# Properties predicted by machine learning for real and hypothetical materials (not first-principles results)

With ML-r2SCAN meta-GGA, we obtain for Ca2TiO4 (Pbam) a compression modulus of 144 GPa.
With ML-r²SCAN+U, we obtain for ScCo3Cu6O12 (P1, triclinic) a compression modulus of 163 GPa.
Calculations on BeAu5VSb3 (P2/c, monoclinic) with ML-r²SCAN+rVV10 yield a compression modulus of 96 GPa.
Calculations on ZnMn2Se6 (P-31m, trigonal) with ML-r²SCAN+rVV10 yield a compression modulus of 48 GPa.
Calculations on Ni2Al3Ca3As14 (R3m, rhombohedral) with ML-r²SCAN+rVV10 yield a compression modulus of 66 GPa.
With ML-r²SCAN+rVV10, we obtain for AlTl2InO6 (P21/m) a compression modulus of 167 GPa.
With ML-r2SCAN meta-GGA, we obtain for Re4Ti5 (P-3m1, trigonal) a compression modulus of 218 GPa.
Calculations on ordered Sc0.2In0.8N (P3m1, trigonal) with ML-r2SCAN meta-GGA yield a compression modulus of 143 GPa.